Predictions of a model fitted to DFT for real and hypothetical materials (not simulated directly).

Task: estimate the ML-DFT (r2SCAN) result for YAlGaP3N8 (space group C2/m).
Answer: shear modulus 115 GPa

Task: estimate the ML-hybrid DFT (HSE06) result for the (112) surface of TlBiMo2O8 (space group P4/nnc) (from the bulk band edges).
Answer: E_vac − E_VBM 7.6 eV

Task: estimate the ML-DFT (r2SCAN) result for Na3AgMo2O8 (space group R-3m).
Answer: electronic part of the relative permittivity at the r²SCAN level 3.3

Task: estimate the ML-r2SCAN+rVV10 result for a film of tetragonal Rb2HgO2(001) on cubic aluminum phosphide (110) (remark: this method failed a lab check).
Answer: work of separation 0.2 J m-2